Values estimated by a neural network for real and hypothetical materials.

a-Zn24.8Mg9.1Ge6.1W3.5O56.5 by ML-r2SCAN (remark: a learned potential made the glass) -> static dielectric constant 12.2
a-Si–B–O–N (25.8 at.% Si, 13.9 at.% B, 36.2 at.% O and 24.1 at.% N) by ML-r2SCAN (remark: a learned potential made the glass) -> static dielectric constant 4.95
a-Te20.1Zn13.5Al5O61.3 by ML-r2SCAN (remark: a learned potential made the glass) -> static dielectric constant 15.1
a-Si:H (63 at.% Si and 37 at.% H, ρ = 1.882 g/cm³) by ML-r2SCAN (remark: a learned potential made the glass) -> static dielectric constant 10.2